Within ML-r²SCAN, Zr₆BS₂ [P6̄2m, #189] is found to have a small-sphere absorption in water over the 400–700 nm range of 14.7 μm²/μm³. CaCu4Sb3 [P4/mmm] was studied in ML-r²SCAN, where its small-sphere absorption in water over the 400–700 nm range equals 12.4 μm²/μm³.